Estimates only: a machine-learned model predicted what each named method would give, and no value below is a calculation or measurement. Some random noise has been added.

Entry for a complex of bismuth replacing silicon and oxygen replacing nitrogen in β-silicon nitride (No. 176): surrogate HSE binding energy of the complex for neutral defects (isolated defects minus complex) = 1.6 eV.
The surrogate r²SCAN value of the best-site segregation energy (interface minus semiconductor interior) for interstitial Ta where MgY meets SiGe (001) (remark: an idealized interface) is about -1.6 eV.
The surrogate r²SCAN data give the segregation energy (negative when the best interface site is more stable than a site inside the semiconductor) for the NbGe2/SiGe (110) heterointerface hosting S on a host lattice site (remark: an idealized interface) as -2.2 eV.
We report the surrogate r²SCAN relaxed separation energy per unit area for YSi (010) coated with Mg (0001), with C at 1.18 monolayer coverage at the boundary (remark: not checked against measurements) as about 1.4 J/m^2.
Checked the surrogate HSE association energy for neutral pair from neutral constituents (positive if bound) for a copper–fluorine defect pair (Cu_Ge–Fᵢ) in zinc-blende Si₀.₅Ge₀.₅ (F4̄3m, modeled as an ordered alloy) and got 1.3 eV.
The table lists the surrogate HSE binding energy (positive if they attract) (between neutral defects) for Ag on Ge's site next to interstitial N in zinc-blende SiGe (F-43m, an ordered alloy) as 1.4 eV.
At the surrogate HSE level, the Eb for neutral defects (isolated defects minus complex) for a lanthanum–sulfur defect pair (La_Ge–S_i) in α-quartz GeO2 (P3_121) is 3.18 eV.
In the surrogate r²SCAN description of one W atom in an interstitial position at the boundary between Si (110) and a film of Sr5Ge3 (relaxed from COD 8101451) (remark: an idealized interface), the segregation energy (dopant energy at the best interface site minus that inside the semiconductor) is -2.0 eV.
The short answer is that the surrogate HSE pair binding energy (neutral defects, isolated defects minus complex) for a vacancy–O defect pair (V_Ge–O_i) in zinc-blende Si0.5Ge0.5 (ordered alloy phase) is 1.86 eV.
Using surrogate r²SCAN, we find that the interfacial work of separation for the Ag (111)/B-terminated VB2 (0001) stack with 7.4 atoms/nm² of H between the layers (remark: not checked against measurements) is 0.77 J/m^2.
We report the surrogate HSE binding energy (positive if they attract) (between neutral defects) for the (Mg$_{Cd}$ + C$_{i}$) complex in CdTe as about 1.0 eV.
For the best-site segregation energy (interface minus semiconductor interior) of a single Se atom replacing Ge sitting between the VSi2 film and the Ge (001) surface (remark: an idealized interface), surrogate r²SCAN yields -2.1 eV.
Going by surrogate HSE, the pairing energy (neutral pair from neutral constituents, isolated defects minus complex) for the zirconium–cadmium complex (Zr_{Ge}–Cd_{Si}) in zinc blende Si0.5Ge0.5 (an ordered alloy) should be 1.1 eV.
If you need the complex binding energy (energy cost of separating the pair) for neutral defects for a defect pair of iron at an interstitial site and substitutional nitrogen in Ge, surrogate HSE gives 2.5 eV.
At the surrogate r²SCAN level, the segregation energy (dopant energy at the best interface site minus that inside the semiconductor) for one Pt atom in an interstitial position located at the Ge (110)/NbGe2 boundary (remark: an idealized interface) is -2.2 eV.
For Rh (111)/VN (001) with S impurities at 4.3e14 cm⁻² between film and substrate (remark: this method has passed no lab check, and failed one on pairs that react), the relaxed work of separation (impurity left on the energetically preferred surface) at the surrogate r2SCAN+rVV10 level of theory is about 1.0 J/m^2.
The work of separation (relaxed, with the impurity staying on whichever surface gives the lower energy) obtained with surrogate r²SCAN for K (110)/LaAlO3 (11-20) with 4.9e14 atoms/cm² of Mg between film and substrate (remark: not checked against measurements) is about 0.51 J/m^2.
